Estimates, from a fitted model

# ML-estimated indentation hardness [GPa]
La₂PbO₄ 4.27
Cu₀.₉₇₈V₀.₀₁₉₅Ru₀.₀₀₆₅Pt₀.₀₀₆Ni₀.₀₀₆As 3.93
Er₀.₇Tm₀.₃VB₄ 20.7
Ti0.24Hf0.76C 28.6
Hf1.78Ni2Sn1.22 8.2
Sr₂Ti₈Si₇Sn₂ 8.3
Y2Zr2O7 12.5
TaNbZr 3.24
CoOs 4.68
Mn19Cr19Co19Cu9Au34 3.15
TmCoAs₂ 4.51
ErGa₆ (Pm3̄m) 2.93
SrZnCd 2.03
SrAs2F12 1.44
LaCu0.97Sb1.98Bi0.02 (P4/nmm) 2.49
GeN₁₂ (Fm3̄m) 1.32
Ni₀.₉₈₅₄P₀.₀₁₄₆ 1.27
Mg3Ta2Ni20Ge10 7.3
Mo₀.₆Co₀.₄C (Fm3̄m) 18.6
SrErAgS₃ 2.27
RbSb₂Te 1.23
TiRh₄ 2.98
Mg₂O 4.07
Zr₂Ge 9.5
Ti₂Al₃ (Cmcm) 4.67
Sr₂GeS₄ (P2₁/m) 2.26
Pt₃C 4.34
MgSiN₂Yb₀.₀₀₆Er₀.₀₁₄O₀.₀₃ 16.3
Sn0.08Ga0.92 2.08
In₀.₀₅Al₀.₉₅Sb 3.84
MnAl₂Ge₂ 6.4
ZnPd₂S₃ 3.29